These calculated values have been blurred a little, so none is exact

Task: estimate the approximate HSE06 result for Fe(i), q = 0 in wurtzite BeO (unpaired electrons: 2).
Answer: rate-limiting migration barrier (within the (0 0 1) plane) 0.63 eV

Task: estimate the approximate r2SCAN result for Cl migration by the interstitial mechanism in BN (F-43m) (zinc-blende, charge +1).
Answer: rate-limiting migration barrier (in all three dimensions) 3.36 eV